Rough figures, taken from calculations and perturbed at random.

In the approximate PBE0 description of a N atom occupying an O lattice site in ordered Hf<sub>0.5</sub>Zr<sub>0.5</sub>O<sub>2</sub> (Pc, compositionally ordered alloy), the trap level E<sub>t</sub> − E<sub>v</sub> (+2/+1) is about 1.94 eV.
For the trap level E<sub>t</sub> − E<sub>v</sub> (+1/0) of a pair made of a Mg atom occupying a Hf lattice site and a Ga atom occupying a Hf lattice site in ordered Hf<sub>0.5</sub>Zr<sub>0.5</sub>O<sub>2</sub> (Pc, compositionally ordered alloy) (remark: the host may rearrange around Ga_Hf–Mg_Hf(+1); the host may rearrange around Ga_Hf–Mg_Hf(0)), approximate hybrid DFT (HSE06) yields 0.6 eV.
What does approximate hybrid DFT (HSE06) give for the trap level E<sub>t</sub> − E<sub>v</sub> (0/−1) of a pair made of a Mn atom occupying a Ga lattice site and an As atom occupying a N lattice site in gallium nitride (GaN)? about 3.26 eV.
For a pair made of a N atom occupying an O lattice site and a Mo atom occupying an In lattice site in bixbyite indium oxide (remark: the host may rearrange around Mo_In–N_O(+7); Mo_In–N_O(+7) may not be converged; the host may rearrange around Mo_In–N_O(+4)), the trap level E<sub>t</sub> − E<sub>v</sub> (+7/+4) expected from approximate PBE0 is about 0.97 eV.
System: a Mg atom occupying a Zr lattice site in monoclinic zirconia (P2<sub>1</sub>/c); functional: approximate PBE0; trap level E<sub>t</sub> − E<sub>v</sub> (0/−2): about 1.60 eV.
The approximate hybrid DFT (HSE06) prediction for the trap level E<sub>t</sub> − E<sub>v</sub> (+1/0) of a pair made of a Cu atom occupying a Zn lattice site and a Cl atom occupying an O lattice site in zinc oxide (ZnO) is 2.17 eV.
Next is a pair made of interstitial H and a N vacancy in sinoite (disilicon dinitride oxide) (remark: v_N–H_i(+4) may not be converged; v_N–H_i can rearrange into a lower defect; at or just beyond a band edge in HSE06), where approximate PBE0 puts the trap level E<sub>t</sub> − E<sub>v</sub> (+4/+2) at about -0.74 eV.
With the approximate PBE0 functional, the trap level E<sub>t</sub> − E<sub>v</sub> (+3/+2) for a pair made of interstitial H and a W atom occupying a Hf lattice site in ordered Hf<sub>0.5</sub>Zr<sub>0.5</sub>O<sub>2</sub> (Pc, compositionally ordered alloy) works out to 3.4 eV.
With approximate hybrid DFT (HSE06), the trap level E<sub>t</sub> − E<sub>v</sub> (+4/+3) for Ga on Zr's site next to N on O's site in monoclinic ZrO2 (P21/c) is 1.4 eV.
With exchange and correlation described by approximate hybrid DFT (HSE06), the trap level E<sub>t</sub> − E<sub>v</sub> (−1/−2) for a pair made of a Mg atom occupying a Ga lattice site and a Mg atom occupying a Ga lattice site in gallium nitride (GaN) is 0.94 eV.
When a pair made of a Na atom occupying a Cd lattice site and a Na atom occupying a Cd lattice site in cadmium telluride (CdTe) (remark: a lower state of Na_Cd–Na_Cd(0) may be missing) is treated with approximate DFT (r2SCAN), the trap level E<sub>t</sub> − E<sub>v</sub> (0/−2) is about 0.3 eV.
For a pair made of a La atom occupying a Zr lattice site and a La atom occupying a Hf lattice site in ordered Hf<sub>0.5</sub>Zr<sub>0.5</sub>O<sub>2</sub> (Pc, compositionally ordered alloy) (remark: the host may rearrange around La_Hf–La_Zr(+2); the host may rearrange around La_Hf–La_Zr(+1)), the trap level E<sub>t</sub> − E<sub>v</sub> (+2/+1) expected from approximate hybrid DFT (HSE06) is about 0.6 eV.
For a system consisting of Sr on Hf's site in HfO2 (Pca21) (remark: the host may rearrange around Sr_Hf(+2); the host may rearrange around Sr_Hf(+1)), the approximate hybrid DFT (HSE06) trap level E<sub>t</sub> − E<sub>v</sub> (+2/+1) is about 0.6 eV.
The trap level E<sub>t</sub> − E<sub>v</sub> (+3/+2) obtained with approximate hybrid DFT (HSE06) for a pair made of a La vacancy and a N atom occupying an O lattice site in rhombohedral lanthanum aluminate is about -0.04 eV.
For O vacancy in wurtzite BeO (P63mc) (remark: some electrons of v_O(-4) may be the host's own; v_O(-4) has rearranged away from the named sites; v_O(-4) may not be converged; the host may rearrange around v_O(-4)), we find the approximate PBE0 trap level E<sub>t</sub> − E<sub>v</sub> (−2/−4) to be about 9.3 eV.
For the trap level E<sub>t</sub> − E<sub>v</sub> (+1/0) for a pair made of a Mg atom occupying a Zr lattice site and a La atom occupying a Zr lattice site in monoclinic zirconia (P2<sub>1</sub>/c) (remark: the host may rearrange around La_Zr–Mg_Zr(+1); a lower state of La_Zr–Mg_Zr(+1) may be missing; the host may rearrange around La_Zr–Mg_Zr(0)), the approximate hybrid DFT (HSE06) value is 0.73 eV.
